Machine-learning estimates.

Task: estimate the ML-r²SCAN result for Ca3Hf2O7 [Cmc21] (remark: without LO-TO splitting).
Answer: maximum zone-center phonon frequency (no LO-TO splitting) 766 1/cm

Task: estimate the ML-r2SCAN+rVV10 result for C10H6CoP6NaO8 [P-1, No. 2] (remark: without LO-TO splitting).
Answer: maximum zone-center phonon frequency (no LO-TO splitting) 2995 1/cm

Task: estimate the ML-HSE06 result for gallium titanium oxide (Ga2Ti2O7) [Fd-3m, No. 227] (remark: without LO-TO splitting).
Answer: maximum zone-center phonon frequency (no LO-TO splitting) 827 1/cm

Q: What does ML-r²SCAN give for L12 CuAu3 (remark: without LO-TO splitting)?
A: The maximum zone-center phonon frequency (no LO-TO splitting) is 159 1/cm.

Q: What does ML-r²SCAN give for Cu2SnO2S [Cmc2_1, No. 36] (remark: without LO-TO splitting)?
A: The maximum zone-center phonon frequency (no LO-TO splitting) is 612 1/cm.

Task: estimate the ML-r²SCAN result for CrGeON [Pmc2_1, No. 26] (remark: without LO-TO splitting).
Answer: maximum zone-center phonon frequency (no LO-TO splitting) 796 1/cm

Task: estimate the ML-r2SCAN+rVV10 result for thallium bismuth selenide (TlBiSe2) [R-3m, No. 166] (remark: without LO-TO splitting).
Answer: maximum zone-center phonon frequency (no LO-TO splitting) 149 1/cm

Task: estimate the ML-r²SCAN result for Ti3C2N [Immm] (remark: without LO-TO splitting).
Answer: maximum zone-center phonon frequency (no LO-TO splitting) 685 1/cm

Q: What does ML-r2SCAN+rVV10 give for Rb2Ce2Pu2Np2Tl3S12 [P-42_1c, No. 114] (remark: without LO-TO splitting)?
A: The maximum zone-center phonon frequency (no LO-TO splitting) is 299 1/cm.

Task: estimate the ML-r²SCAN result for AgZnPS4 [I-4, No. 82] (remark: without LO-TO splitting).
Answer: maximum zone-center phonon frequency (no LO-TO splitting) 527 1/cm

Q: What does ML-r2SCAN+rVV10 give for CsPbBr3 [Cmcm] (remark: without LO-TO splitting)?
A: The maximum zone-center phonon frequency (no LO-TO splitting) is 138 1/cm.

Q: What does ML-HSE06 give for Ba2V3O8(OH) [P2_1/m, No. 11] (remark: without LO-TO splitting)?
A: The maximum zone-center phonon frequency (no LO-TO splitting) is 3357 1/cm.